# ML estimates for possibly hypothetical materials (not first-principles results)

Calculations on Y₅TiRh₆ (Cmmm, #65) with ML-DFT-r2SCAN yield a Q_LSP (−ε′/ε″) at 633 nm of 0.3.

Calculations on CaSc₂In₉ (P4/mmm, #123) with ML-DFT-r2SCAN yield a Q_LSP (−ε′/ε″) at 633 nm of 0.9.

Calculations on Ca₂Ag₃NbGa₄ (P-4m2, #115) with ML-DFT-r2SCAN yield a Q_LSP (−ε′/ε″) at 633 nm of 0.5.

With ML-DFT-r2SCAN, we obtain for Mg₂Al₁₂Ga₇Rh₂ (Amm2, #38) a Q_LSP (−ε′/ε″) at 633 nm of 0.3.

Calculations on Y₂V₈Cd (P4/mmm, #123) with ML-DFT-r2SCAN yield a Q_LSP (−ε′/ε″) at 633 nm of 0.0.

Calculations on Y₂HfC₃ (Immm, #71) with ML-DFT-r2SCAN yield a Q_LSP (−ε′/ε″) at 633 nm of 0.1.

Calculations on LaZnAl₂ (Cmcm, #63) with ML-DFT-r2SCAN yield a Q_LSP (−ε′/ε″) at 633 nm of 0.1.

With ML-DFT-r2SCAN, we obtain for PdCuZnGa (F-43m) a Q_LSP (−ε′/ε″) at 633 nm of 4.2.

With ML-r²SCAN+rVV10, we obtain for Ca₂Mg₂Bi₅TeAu₂ (Cmm2, #35) a Q_LSP (−ε′/ε″) at 633 nm of 0.0.

With ML-DFT-r2SCAN, we obtain for Ag₆Sn₅ (C2/m, #12) a Q_LSP (−ε′/ε″) at 633 nm of 1.0.

Calculations on NbRuMo (P6₃/mmc, #194) with ML-DFT-r2SCAN yield a Q_LSP (−ε′/ε″) at 633 nm of 0.0.

With ML-DFT-r2SCAN, we obtain for Ca₁₄La₁₁Ga₃Rh (P-3m1, #164) a Q_LSP (−ε′/ε″) at 633 nm of 0.6.

With ML-DFT-r2SCAN, we obtain for SrMn₂GeP₂Rh₃ (R-3, #148) a Q_LSP (−ε′/ε″) at 633 nm of 0.0.

Calculations on ZnFeNi7As2Pd4 (P3m1) with ML-DFT-r2SCAN yield a Q_LSP (−ε′/ε″) at 633 nm of 0.3.

Calculations on Sc₂Ga₂Al₃ (C2/m, #12) with ML-DFT-r2SCAN yield a Q_LSP (−ε′/ε″) at 633 nm of 0.0.

Calculations on AuPd₂ (Cmcm, #63) with ML-DFT-r2SCAN yield a Q_LSP (−ε′/ε″) at 633 nm of 0.6.